Surrogate-model predictions

{"formula": "β-trisilicon tetranitride", "sg": "#176", "case": "In–Mn defect pair (In_Si–Mn_i)", "xc": "ML-estimated HSE06", "binding energy (positive if they attract) (In_Si(-1) + Mn_i(+1) → In_Si–Mn_i(0)) [eV]": 0.92}